Approximate values from a learned model for materials that may not exist (not calculations).

ML-r²SCAN and HSE06 run on GdTiRuO6 (space group #25) finished: ε(0) = 41.5
ML-r²SCAN and HSE06 run on Ra2CuSiGeO7 (space group #113) finished: ε(0) = 9.6
ML-r²SCAN and r²SCAN+rVV10 run on Ta3Co3Sb4 (space group #220) finished: ε(0) = 55.3
ML-hybrid DFT (HSE06) run on Co2Al2Te5 (space group Pbca) finished: ε(0) = 11.8
ML-r²SCANh run on MgNi3O4 (space group #8) finished: ε(0) = 8.6
ML-DFT (r2SCAN) run on Co2V2O7 (space group #43) finished: ε(0) = 10.8
ML-r²SCAN and r²SCAN+rVV10 run on Ca2BeSb2 (space group #36) finished: ε(0) = 16.7
ML-hybrid DFT (HSE06) run on ZnSnSiO5 (space group #156) finished: ε(0) = 9.0
ML-DFT (r2SCAN) run on Ba2MgF6 (space group #139) finished: ε(0) = 13.1
ML-r²SCAN and r²SCAN+rVV10 run on Ag3Ga3GeSe8 (space group P-4) finished: ε(0) = 10.3
ML-hybrid DFT (HSE06) run on ordered Ba0.5Ca0.5O (space group #152) finished: ε(0) = 13.8
ML-DFT (r2SCAN) run on Zn3Cd4AsPI8 (space group #2) finished: ε(0) = 8.8
ML-r²SCAN+D4 run on Y3As5O12 (space group #1) finished: ε(0) = 10.1
ML-hybrid DFT (HSE06) run on Hg2ZnGeS4 (space group #121) finished: ε(0) = 14.1
ML-PBE0 run on K4UO2(PO4)2 (space group #137) finished: ε(0) = 7.8
ML-hybrid DFT (HSE06) run on MgTeO4 (space group #13) finished: ε(0) = 9.5